Estimated by a model fitted to DFT

Calculations on interstitial Ni diffusion in InGaAs2 (space group P-4m2) (ordered zinc-blende, charge +2) with ML-HSE06 yield a migration energy of 0.48 eV.
Calculations on interstitial Cr atoms, q = +2 in HfO2 (space group Pca21) (polar orthorhombic) with ML-estimated r2SCAN yield a hopping barrier for long-range diffusion of 2.37 eV.
Calculations on Be migration by the vacancy mechanism in TiC (space group Fm-3m) (rock-salt, on Ti's site, paired with a vacancy of Ti) with ML-estimated r2SCAN yield a hopping barrier for long-range diffusion of 4.75 eV.
Calculations on the interstitial Pt atom, q = +2 in LaAlO3 (space group R-3c) (rhombohedral) with ML-estimated r2SCAN yield a migration barrier of 2.38 eV.
Calculations on Li(i), q = +1 in WS2 (space group P63/mmc) (bulk 2H) with surrogate HSE06 yield a migration energy of 0.69 eV.
With surrogate HSE06, we obtain for the -1 state of substitutional La on the Cd sublattice diffusing with a Cd vacancy in zinc-blende CdTe a migration barrier of 1.48 eV.
With estimated r2SCAN, we obtain for the +3 state of interstitial Lu in SiC (space group P63mc) (4H) a long-range migration barrier of 2.48 eV.
With estimated r2SCAN, we obtain for the interstitial P atom, q = +1 in hexagonal La2O3 a long-range migration barrier of 1.23 eV.
Calculations on the +3 state of Ru interstitial in hafnon, HfSiO4 with ML-predicted r2SCAN yield a migration energy of 1.42 eV.
Calculations on the interstitial W atom in charge state +1 in Ga2O3 (space group C2/m) (β-phase) with ML-r2SCAN yield an energy barrier for diffusion (excluding formation) of 0.83 eV.
Calculations on B_i(+1) in GeO2 (rutile) with ML-estimated r2SCAN yield a kinetic barrier to long-range diffusion of 1.58 eV.
With ML-r2SCAN, we obtain for Hf migration by the interstitial mechanism in Y3Al5O12 (space group Ia-3d) (garnet, charge +2) an activation energy for migration of 1.36 eV.
With estimated HSE06, we obtain for O-site Se with an adjacent O vacancy carrying total charge 0 in θ-Al2O3 a hopping barrier for long-range diffusion of 4.4 eV.
Calculations on Sb on interstitial sites, q = +1 in Sc2O3 (bixbyite) with ML-r2SCAN yield a kinetic barrier to long-range diffusion of 1.23 eV.
With ML-estimated r2SCAN, we obtain for the Ag_N-V_N pair in rock-salt TiN a diffusion barrier of 4.37 eV.
With ML-predicted r2SCAN, we obtain for mobile interstitial As [+1] in GaN (wurtzite) an activation energy for migration of 0.93 eV.